Note: every value here is a machine-learned estimate of the named method's result; none was calculated or measured. Some random noise has been added.

In ML-predicted r2SCAN, the interfacial segregation energy associated with one Pd atom in an interstitial position at the interface that SiGe(001) forms with Sc (remark: an idealized interface) is about -1.2 eV.
The entry for the Ir(111)/MgWO4(010) (wolframite structure) interface after the addition of an amount of O equivalent to 0.85 ML (remark: this method failed a lab check: a work of adhesion's change between two substrates) records the ML-predicted r2SCAN+rVV10 work of separation (relaxed separated slabs minus the joined interface, per unit area, with the impurity on its preferred side) as about 0.6 J/m2.
Using ML-predicted r2SCAN, we find that the segregation energy for TiN on SiGe(001) with interstitial Na at the interface (remark: an idealized interface) is -1.9 eV.
We consider a layer of Sr(001) on a substrate of YSi(010) (CrB structure) with 2.7e14 O atoms per square centimetre sandwiched between them (remark: not checked against measurements), for which the ML-predicted r2SCAN impurity-modified work of separation is about 1.04 J/m².
Result for an interstitial C atom attached to a vacancy with two C on neighbouring lattice sites in Si (Fd-3m), ML-predicted HSE06 level, incremental binding energy (separate cluster and interstitial minus the combined complex, all neutral): 3.1 eV.
